A fitted model's guesses for materials that may not exist (not first-principles results)

Q: What does ML-r²SCAN with HSE06 band edges give for a film of ScRu on 6H-SiC(0001) (remark: this method failed a lab check)?
A: The Schottky barrier Φn is 1.02 eV.

Task: estimate the ML-DD-RSH-CAM result for a Ba-on-O substitution in orthorhombic ZnSe2O5 [Pbcn, no. 60] (remark: further charges may be stable).
Answer: (+/0) CTL above the VBM 3.19 eV

Task: estimate the ML-r²SCAN result for tavorite LiMg(SO4)F.
Answer: effective mass (holes) 10.7 m_e

Task: estimate the ML-r²SCAN+rVV10 result for (GeO2)0.81(SnO2)0.19 glass (remark: a learned potential made the glass).
Answer: Young modulus 52.7 GPa

Task: estimate the ML-r²SCAN+rVV10 result for Fm-3m ScSb(100) on Fm-3m AgBr(100) (remark: this method failed a lab check).
Answer: work of separation W_sep 0.86 J/m2

Task: estimate the ML-r²SCAN result for Ca3MgZn3 [P21/m].
Answer: shear modulus 14.4 GPa

Task: estimate the ML-r²SCAN result for YAu on InAs(001).
Answer: interface energy per unit area -0.55 J/m2

Q: What does ML-r²SCAN on a learned potential's paths give for v(C) migration in monoclinic C4H9CdCl3N2O [P2_1/c, no. 14] (ion charge: 2, path: the easiest)?
A: The migration barrier Em is 1.11 eV.